Surrogate-model predictions

When a complex of an As atom occupying a N site and Ni replacing an Al atom in w-AlN is calculated with surrogate HSE06 (remark: shallow levels aren't counted), the energy of the +2/+1 transition above the valence band top is 1.05 eV.
When carbon at a zirconium site next to tantalum replacing a zirconium atom in monoclinic ZrO2 is calculated with ML-predicted HSE06, the complex binding energy, C_Zr(-3) + Ta_Zr(0) → C_Zr–Ta_Zr(-3) is 1.05 eV.
We ran surrogate HSE06 on the nearest-neighbour configuration of Ca at a site normally held by Ga and a vacant Ga site in crystalline InGaZnO4, with Ga and Zn ordered in rows and found that its E_B (neutral) is 1.61 eV.
We ran estimated HSE06 on a Fe atom occupying a Hf site paired with a Na_i interstitial in monoclinic HfO2 [P21/c] and found that its binding energy associated with Fe_Hf(+1) + Na_i(+1) → Fe_Hf–Na_i(+2) is 0.07 eV.
We ran estimated HSE06 on the K-on-C substitution and Ga substituting for Si side by side in 4H-SiC [P63mc] (remark: shallow levels aren't counted) and found that its transition level below conduction band (0/-1) is 1.25 eV.
When the O monovacancy paired with C substituting for O at nearest-neighbour distance in bixbyite Y2O3 is calculated with ML-predicted HSE06 (remark: shallow levels aren't counted), the transition level above valence band (0/-1) is 4.01 eV.
We ran ML-estimated HSE06 on a complex of a La atom occupying a Si site and an extra, interstitial Fe atom in HfSiO4 [I41/amd] and found that its energy released by the reaction La_Si(-1) + Fe_i(+1) → La_Si–Fe_i(0) is 0.85 eV.
We ran ML-predicted HSE06 on Cd at a site normally held by Ge in the first coordination shell of H at an interstitial site in α-quartz GeO2 (remark: shallow levels aren't counted) and found that its E(+2/+1) − E_VBM is 0.01 eV.
When Ge on Si's site next to Sc on Si's site in β-Si3N4 is calculated with ML-predicted HSE06, the binding energy (positive if they attract) (Ge_Si(0) + Sc_Si(0) → Ge_Si–Sc_Si(0)) is 0.02 eV.
We ran surrogate HSE06 on lutetium at a molybdenum site next to substitutional sodium on the molybdenum sublattice in molybdenite (MoS2) [P63/mmc] and found that its binding energy for E_F pinned at mid-gap is 0.19 eV.
When a single As atom replacing Si next to an interstitial Mn atom in silicon is calculated with ML-estimated HSE06, the energy lowering upon pairing, As_Si(+1) + Mn_i(0) + e⁻ → As_Si–Mn_i(0) is 0.36 eV.
When a F atom occupying an O site paired with a Sb atom occupying a Hf site in Hf0.5Zr0.5O2 in hafnia's polar orthorhombic form, with Hf and Zr in alternate (001) planes is calculated with ML-HSE06, the complex binding energy, F_O(+1) + Sb_Hf(+1) → F_O–Sb_Hf(+2) is -0.14 eV.